At the ML-HSE06 + SOC level, In0.25Ga0.75As0.25Sb0.75/InAs (substrate: GaAs(110)) (remark: this method failed a lab check) shows a conduction band offset E_c(InAs) − E_c(In0.25Ga0.75As0.25Sb0.75) of -0.38 eV. According to ML-HSE06 + SOC, MgS/Al0.625Ga0.375As (substrate: In0.1875Ga0.8125As(001)) (remark: this method failed a lab check) has a conduction band offset E_c(Al0.625Ga0.375As) − E_c(MgS) of -0.10 eV.